Machine-learning estimates, not calculations

{"compound": "monoclinic HfO2", "system": "As-on-O substitution adjacent to interstitial N", "method": "ML-predicted HSE06", "energy lowering upon pairing, As_O(-1) + N_i(-1) → As_O–N_i(-2) [eV]": 0.17}
{"compound": "3C-SiC", "space_group": "F-43m", "system": "interstitial Be atom paired with a single Ba atom replacing Si at nearest-neighbour distance", "method": "ML-estimated HSE06", "energy released by the reaction Ba_Si(-1) + Be_i(+2) → Ba_Si–Be_i(+1) [eV]": 2.54}
{"compound": "θ-Al2O3", "system": "Cu_i defect in the first coordination shell of a single Be atom replacing Al", "method": "ML-predicted HSE06", "energy lowering upon pairing, Be_Al(-1) + Cu_i(+2) → Be_Al–Cu_i(+1) [eV]": 1.92}
{"compound": "beta-Si3N4", "system": "nearest-neighbour pair of the C_N substitutional defect and the B_Si substitutional defect", "method": "ML-HSE06", "binding energy, neutral complex from neutral partners [eV]": 1.9}
{"compound": "w-AlN", "system": "Y atom occupying an Al site paired with a Cl interstitial", "method": "ML-HSE06", "Fermi-level-dependent binding energy at the conduction band's bottom [eV]": 0.65}